Sc4Ir3Ge in R-3m | ML-r2SCAN meta-GGA | C_abs/V of a small sphere in water (400–700 nm) 20 μm²/μm³
FeMnIrZn in F-43m | ML-r2SCAN meta-GGA | C_abs/V of a small sphere in water (400–700 nm) 12 μm²/μm³
Y4Ni9Ga5 in R-3m | ML-r2SCAN meta-GGA | C_abs/V of a small sphere in water (400–700 nm) 20 μm²/μm³
tetragonal ordered Al0.5In0.5Au in P4/mmm | ML-r2SCAN meta-GGA | C_abs/V of a small sphere in water (400–700 nm) 6.8 μm²/μm³